At the ML-r²SCAN shifted to the HSE06 gap level, triclinic Cs2Hf(BO3)2 (P1) shows a refractive index n (λ → ∞) of 1.69.
According to ML-r²SCAN shifted to the HSE06 gap, triclinic Eu2Be2GeO7 (P1) has a refractive index n (λ → ∞) of 1.89.
According to ML-r²SCAN+rVV10 shifted to the HSE06 gap, Ba4Al2Te2S5 (P4/mbm) has a refractive index n (λ → ∞) of 2.34.
At the ML-r²SCAN+rVV10 shifted to the HSE06 gap level, monoclinic Tl2PuSb2Se6 (C2/m) shows a refractive index n (λ → ∞) of 3.59.
At the ML-r²SCAN shifted to the HSE06 gap level, tetragonal LuAcNb2O8 (I-4) shows a refractive index n (λ → ∞) of 2.07.
At the ML-r²SCAN shifted to the HSE06 gap level, orthorhombic Sr3H5At (Cmcm) shows a refractive index n (λ → ∞) of 2.02.
At the ML-r²SCAN shifted to the HSE06 gap level, monoclinic CuAgSe4 (P2/c) shows a refractive index n (λ → ∞) of 4.23.
According to ML-r²SCAN+rVV10 shifted to the HSE06 gap, monoclinic C13H19NO4S (P21) has a refractive index n (λ → ∞) of 1.66.